Predictions of a model fitted to DFT (not first-principles results):

Li(110)/β-gallia-type Al2O3(100) interface
functional: ML-r2SCAN+rVV10
remark: this method failed a lab check
contact angle: 79 degrees

Cu3Au(111)/HfSiO4(101) interface
functional: ML-r2SCAN+rVV10
remark: this method failed a lab check
contact angle: 111 degrees

Ag(001)/Si-ended W5Si3(110) interface
functional: ML-r2SCAN+rVV10
remark: this method failed a lab check
contact angle: 56 degrees

Ca(111)/LaAlO3(10−14) interface
functional: ML-r2SCAN+rVV10
remark: this method failed a lab check
contact angle: 0 degrees

Cd(0001)/CaMoO4(001) interface
functional: ML-r2SCAN+rVV10
remark: this method failed a lab check
contact angle: 100 degrees

Ir(111) on Nb-ended Nb2AlC(0001) (211 MAX structure)
functional: ML-r2SCAN+rVV10
remark: this method failed a lab check
contact angle: 3 degrees

Ru(0001)/Pd-ended PdCoO2(0001) interface
functional: ML-r2SCAN+rVV10
remark: this method failed a lab check
contact angle: 57 degrees

Pb(001)/Ga-ended Ti2GaC(0001) interface
functional: ML-r2SCAN+rVV10
remark: this method failed a lab check
contact angle: 0 degrees

Pb(001) on KTaO3(110) (cubic perovskite structure)
functional: ML-r2SCAN+rVV10
remark: this method failed a lab check
contact angle: 101 degrees

Ta(110) on Pb-ended PbTiO3(100) (tetragonal perovskite structure)
functional: ML-r2SCAN+rVV10
remark: this method failed a lab check
contact angle: 119 degrees

Zn(0001)/MgGa2O4(001) interface
functional: ML-r2SCAN+rVV10
remark: this method failed a lab check
contact angle: 95 degrees

AgMg(110) on Al-ended Nb2AlC(0001) (211 MAX structure)
functional: ML-r2SCAN+rVV10
remark: this method failed a lab check
contact angle: 0 degrees